# Values estimated by a neural network for real and hypothetical materials (not simulated directly)

Q: What does ML-r2SCAN meta-GGA give for Mg3Rh2As4 in C2/m, no. 12?
A: The figure of merit ρλ along the optimal transport axis is 16 ×10⁻¹⁶ Ω m².

Q: What does ML-r2SCAN meta-GGA give for Li2CO3 (lithium carbonate) in Cmc2_1, no. 36 (T/K = 300)?
A: The κ-weighted median phonon speed is 3.8 km/s.

Q: What does ML-r2SCAN meta-GGA give for SrLa3Mg6Sn8 in Cmce, no. 64?
A: The N(E_F) is 0.31 per eV per atom.

Q: What does ML-r2SCAN meta-GGA give for MgNbGe in P4/nmm, no. 129?
A: The imaginary permittivity ε″ at 633 nm is 18.

Q: What does ML-r2SCAN meta-GGA give for Mg2Pd5S in Pbam, no. 55?
A: The 650 nm reflectance is 57 %.

Task: estimate the ML-r2SCAN meta-GGA result for LaBiO4 in P2_1/c, no. 14.
Answer: lattice contribution to the permittivity ε_latt 14

Task: estimate the ML-r²SCAN+rVV10 result for Sb4Te3S3 in R3m, no. 160 (T/K = 300).
Answer: lattice thermal conductivity including grain-boundary scattering (100 nm grains) 1.0 W m-1 K-1

Q: What does ML-r2SCAN meta-GGA give for Gd3DyF12 in R3?
A: The Debye temperature is 349 K.